Estimates for ideal, clean interfaces

At the ML-estimated r²SCAN+rVV10 level, I4/mmm TiAl3(001) on P-6m2 ZrTe(10-10) shows a separation work of 1.9 J/m2.
According to ML-estimated r²SCAN+rVV10, La(001) on TiSi(110) (FeB structure) (remark: this method has passed no lab check, and failed one on pairs that react) has an ideal work of separation (W_sep) of 2.3 J/m2.
At the ML-estimated r²SCAN+rVV10 level, P6/mmm TaB2(0001)/I4/mmm Gd2BiO2(001) shows a separation work of 3.1 J/m2.
At the ML-estimated r²SCAN+rVV10 level, Ce(111) on Ti-ended TiB2(0001) (aluminium diboride structure) (remark: this method has passed no lab check, and failed one on pairs that react) shows an ideal work of separation (W_sep) of 3.1 J/m2.